ScTiNbGe3 (Pmn2_1) was studied in ML-DFT-r2SCAN, where its bulk modulus equals 130 GPa.